These calculated values have been blurred a little, so none is exact

- monoclinic HfO2 in P21/c, Si_Hf-F_i complex: approximate HSE06 (remark: Si_Hf–F_i(+2) can rearrange into a lower defect; the host may rearrange around Si_Hf–F_i(0); Si_Hf–F_i can rearrange into a lower defect; the host may rearrange around Si_Hf–F_i(+2)) energy of the +2/0 transition below the conduction band bottom 5.44 eV
- MgO in Fm-3m, Sc occupying one Mg site and B on the Mg sublattice on neighbouring sites: approximate HSE06 binding energy (positive if they attract) (B_Mg(+1) + Sc_Mg(+1) → B_Mg–Sc_Mg(+2)) 0.16 eV
- monoclinic ZrO2, C on O's site next to Ga on Zr's site: approximate HSE06 (remark: the host may rearrange around C_O–Ga_Zr(+5); C_O–Ga_Zr(+5) may not be converged) transition level above valence band (+5/+3) 1.71 eV
- cubic Y2O3 in Ia-3, V_Y defect with the V_O defect as its nearest neighbour: approximate HSE06 energy lowering upon pairing, v_O(+1) + v_Y(-3) → v_O–v_Y(-2) 1.17 eV
- Si, Mn interstitial in the +1 charge state, diamond-cubic, unpaired electrons: 4: approximate HSE06 migration enthalpy (in all three dimensions) 0.79 eV
- cuprite (Cu2O), H_i interstitial: approximate HSE06 (remark: the host may rearrange around H_i(-1)) thermodynamic 0/-1 level above the valence band 1.37 eV
- wurtzite GaN in P63mc, As on N's site next to Li on Ga's site: approximate HSE06 (remark: As_N–Li_Ga can rearrange into a lower defect) binding energy of the -1 complex 1.64 eV
- zinc-blende InP, substitutional Mg on the In site immediately neighbouring a single Be atom replacing In: approximate HSE06 position of the 0/-2 level above the VBM 0.53 eV
- hexagonal BN, Al_B-B_N pair: approximate HSE06 charge-neutral pair binding energy 1.13 eV
- zinc-blende GaAs, silicon atom occupying a gallium site beside arsenic at a gallium site: approximate HSE06 +2/+1 level, VBM-referenced 0.46 eV
- anatase TiO2, Nb_Ti-Y_Ti pair: approximate HSE06 pair binding energy at total charge 0 -0.08 eV
- hafnon, HfSiO4, Pd_i carrying total charge 0: approximate r2SCAN migration barrier (along [0 0 1]) 0.03 eV